Surrogate-model predictions

BeO, B on interstitial sites, q = +1, wurtzite
functional: estimated r2SCAN
activation energy for migration: 1.24 eV

SiC, substitutional Sn on the Si sublattice diffusing with a Si vacancy in charge state +2, 4H
functional: ML-predicted HSE06
rate-limiting migration barrier: 6.8 eV

BAs, Ta(i) [+3], zinc-blende
functional: estimated r2SCAN
migration barrier: 2.48 eV

SnO, Ta(i) carrying total charge +5, tetragonal
functional: estimated r2SCAN
activation energy for migration: 1.48 eV

GaN, Te_N bound to a nearest-neighbour N vacancy carrying total charge +2, wurtzite
functional: ML-predicted r2SCAN
activation energy for migration: 4.25 eV

TiN [Fm-3m], Sb migration by the vacancy mechanism, rock-salt, on Ti's site, paired with a vacancy of Ti
functional: ML-predicted r2SCAN
migration barrier: 3.79 eV

GaSb [F-43m], Hf hopping via vacancies, zinc-blende, on Ga's site, paired with a vacancy of Ga, charge +4
functional: ML-estimated r2SCAN
migration enthalpy: 1.91 eV

α-Al2O3, Pd interstitial with charge +4
functional: ML-estimated r2SCAN
activation energy for migration: 4.44 eV

bixbyite In2O3, C substituting O and migrating via a O vacancy in charge state 0
functional: ML-HSE06
energy barrier for diffusion (excluding formation): 2.15 eV

diamond, interstitially diffusing As, q = +3
functional: ML-HSE06
hopping barrier for long-range diffusion: 4.5 eV

zinc-blende GaAs, mobile interstitial O in the -2 charge state
functional: ML-predicted r2SCAN
migration barrier: 1.8 eV

fluorite CaF2, mobile interstitial Zr carrying total charge +4
functional: ML-estimated HSE06
activation energy for migration: 2.98 eV

zinc-blende ZnTe, Al interstitial [+3]
functional: ML-r2SCAN
migration barrier: 1.04 eV

Y3Al5O12, vacancy-assisted Br on O sites (with V_O) in charge state +1, garnet
functional: ML-HSE06
migration barrier: 3.81 eV

TiO2 [I41/amd], diffusing W interstitials with charge +2, anatase
functional: surrogate r2SCAN
diffusion barrier: 1.74 eV

ZnSe, Pd on interstitial sites [+2], zinc-blende
functional: ML-HSE06
rate-limiting migration barrier: 0.67 eV

SnO2 [P42/mnm], interstitial K diffusion, rutile, charge +1
functional: ML-estimated r2SCAN
migration enthalpy: 0.29 eV

AlAs, interstitially diffusing P in charge state -1, zinc-blende
functional: estimated r2SCAN
kinetic barrier to long-range diffusion: 0.95 eV

WSe2, interstitial Ni atoms in the +2 charge state, bulk 2H
functional: ML-predicted r2SCAN
migration barrier: 1.12 eV

HfO2 [Pca21], Ti on interstitial sites, q = +3, polar orthorhombic
functional: estimated HSE06
long-range migration barrier: 2.88 eV

fcc Ni, Fe_Ni with a neighbouring V_Ni
functional: ML-estimated r2SCAN
kinetic barrier to long-range diffusion: 1.22 eV

quartz-type GeO2, C on the O site paired with a O vacancy in the -2 charge state
functional: ML-r2SCAN
hopping barrier for long-range diffusion: 3.4 eV

InP, Cl substituting P and migrating via a P vacancy carrying total charge -1, zinc-blende
functional: ML-estimated r2SCAN
migration energy: 2.28 eV

CdTe [F-43m], Ti_Cd-V_Cd pair with charge -2, zinc-blende
functional: ML-estimated r2SCAN
migration energy: 1.32 eV